Estimated by a model fitted to DFT

Task: estimate the estimated r2SCAN meta-GGA result for Ru migration by the vacancy mechanism in SiC [F-43m] (3C, on C's site, paired with a vacancy of C, charge +2).
Answer: migration barrier 6.19 eV

Q: What does estimated r2SCAN meta-GGA give for diffusion of gallium-site nickel via gallium vacancies in AsGa (charge state 0)?
A: The migration barrier is 2.23 eV.

Task: estimate the surrogate r2SCAN meta-GGA result for diffusion of carbon-site yttrium via carbon vacancies in diamond-cubic C [Fd-3m] (charge state 0).
Answer: migration barrier 9.25 eV

Task: estimate the ML-predicted HSE06 hybrid DFT result for lutetium diffusing interstitially in bixbyite In$_{2}$O$_{3}$ [Ia-3] (charge state +3).
Answer: migration barrier 1.82 eV

Task: estimate the ML-estimated r2SCAN meta-GGA result for antimony diffusing interstitially in α-quartz GeO$_{2}$ [P3$_{1}$21] (charge state +1).
Answer: migration barrier 0.82 eV

Q: What does estimated HSE06 hybrid DFT give for chromium diffusing interstitially in zinc-blende BN [F-43m] (charge state +2)?
A: The migration barrier is 2.58 eV.

Task: estimate the estimated r2SCAN meta-GGA result for nitrogen diffusing interstitially in zircon-type HfO$_{4}$Si [I4$_{1}$/amd] (charge state -1).
Answer: migration barrier 1.27 eV

Q: What does ML-estimated r2SCAN meta-GGA give for Mn migration by the interstitial mechanism in ZnSe [F-43m] (zinc-blende, charge +1)?
A: The migration barrier is 0.45 eV.

Q: What does ML-predicted r2SCAN meta-GGA give for sodium diffusing interstitially in monoclinic O$_{2}$Zr [P2$_{1}$/c] (charge state +1)?
A: The migration barrier is 2.4 eV.